Q: What does ML-r2SCAN meta-GGA give for V$_4$Cu$_9$Ba (I4/mcm)?
A: The real relative permittivity (n² − k²) at 633 nm is -1.4.

Q: What does ML-r2SCAN meta-GGA give for V5Ga2Rh3 (R-3m)?
A: The real relative permittivity (n² − k²) at 633 nm is 7.2.

Q: What does ML-r2SCAN meta-GGA give for PtFe$_3$V$_{12}$ (Pmmm)?
A: The real relative permittivity (n² − k²) at 633 nm is -9.8.

Q: What does ML-r2SCAN meta-GGA give for AuCuSe$_3$ (C2/c)?
A: The real relative permittivity (n² − k²) at 633 nm is 3.3.

Task: estimate the ML-r2SCAN meta-GGA result for Ga$_4$Ni$_6$La (P$\bar{6}$m2).
Answer: real relative permittivity (n² − k²) at 633 nm -5.4

Task: estimate the ML-r2SCAN meta-GGA result for BaIrSn5 (P4/mmm).
Answer: real relative permittivity (n² − k²) at 633 nm -3.3

Task: estimate the ML-r2SCAN meta-GGA result for Ga$_2$Cu$_5$Mg (P4/mmm).
Answer: real relative permittivity (n² − k²) at 633 nm -2.1

Task: estimate the ML-r²SCAN+rVV10 result for ScY$_3$Ti$_4$Se$_8$ (R$\bar{3}$m).
Answer: real relative permittivity (n² − k²) at 633 nm -2.7